{"compound": "amorphous 23.5Y2O3–39.5SrO–37SiO2 (mol%)", "method": "ML-hybrid DFT (HSE06)", "remark": "a learned potential made the glass", "predicted bandgap energy with band tails included [eV]": 5.12}